These calculated values have been blurred a little, so none is exact.

For a B-on-Si substitution paired with O on the N site in Si2N2O (Cmc21), approximate DFT-r2SCAN gives the lowest energy found relative to the nearest pair (charge 0, 3.9 Å apart) as about 1.28 eV.
Our approximate DFT-HSE06 estimate of the segregation energy (from the interior of In0.5Al0.5As) for the C-on-As or C-on-P substitutional defect at the interface of In0.5Al0.5As on (001) InP (2D concentration of 1.43×10¹⁴ atoms per cm²) is about 0.19 eV.
Here the binding energy (positive if they attract) (Nb_Hf(+1) + O_i(-2) → Nb_Hf–O_i(-1)) for a Nb-on-Hf substitution paired with an O interstitial in monoclinic HfO2 (P21/c) is given by approximate DFT-HSE06 as 0.95 eV.
Approximate r²SCAN (Ansatz, on a learned potential's structure, mesh ang: 32) | a Σ11(113) grain boundary in rhodium with carbon replacing the host atom at the small-volume site | segregation energy per defect | 0.30 eV
Modelling VRh on GaN(0001) (remark: this method failed its lab check) with approximate r²SCAN with HSE06 band edges, one finds that the electron barrier is 1.17 eV.
Question: For Se substituting for Ge on the film side of the interface between Ge and amorphous Ni0.50Ge0.50 (sample 3, site 2, coordinated by 2 Ni and 3 Ge), what is the segregation energy from the bulk in approximate r²SCAN (Ansatz, on VASP's structure, cutoff ev: 520)? Answer: -1.62 eV.
For a system consisting of Ge on Zr's site next to Sr on Zr's site in monoclinic ZrO2 (P21/c) (remark: the host may rearrange around Ge_Zr–Sr_Zr(+1); a lower state of Ge_Zr–Sr_Zr(+1) may be missing; the host may rearrange around Ge_Zr–Sr_Zr(0)), the approximate DFT-HSE06 transition level above valence band (+1/0) is about 0.6 eV.
The short answer is that the approximate DFT-r2SCAN free energy of segregation to grain boundaries for platinum containing dissolved scandium at 500 kelvin is -0.21 eV.
Note on crystalline Ti3W on amorphous HfSiO4 with 2 O/nm² between them (remark: a learned potential made the glass): unrelaxed work of separation with approximate DFT-r2SCAN is about 2.7 J/m².
Approximate dielectric-dependent hybrid + spin-orbit coupling predicts the hole barrier from the first layer into the second for AgTaO3/NaSb0.25Nb0.75O3, (001) orientation, at the in-plane lattice constant of NaNb0.75Sb0.25O3 to be 0.93 eV.
Applied to the Si0.5Ge0.5/Ge(001) heterointerface (remark: the alloy is an ordered stand-in), approximate DFT-HSE06 gives the valence band offset (Si0.5Ge0.5 less Ge) as -0.1 eV.
Our approximate DFT-r2SCAN estimate of the metastable transition level above valence band (0/-1) for Br on Te's site next to a vacancy of Cd in zinc-blende CdTe (F-43m) is 0.5 eV.
Q: What is the approximate DFT-r2SCAN free energy of segregation to grain boundaries for copper containing dissolved sulfur at 800 kelvin? A: about -0.8 eV.
The approximate DFT-HSE06 data give the binding energy (positive if they attract) (between neutral defects) for Ag on Zn's site next to a vacancy of Zn in zinc-blende ZnS (F-43m) (remark: the host may rearrange around Ag_Zn–v_Zn(0); Ag_Zn–v_Zn can rearrange into a lower defect) as about 0.69 eV.
Method: approximate DFT-HSE06; property: energy relative to the main interface site (in place of Si, in the interior of Si); structure: a substitutional P impurity (Ge or Si site) at the Si0.5Ge0.5-on-Si(111) interface (2D concentration of 1.95×10¹⁴ atoms per cm²) (remark: the alloy is an ordered stand-in); value: 0.00 eV.
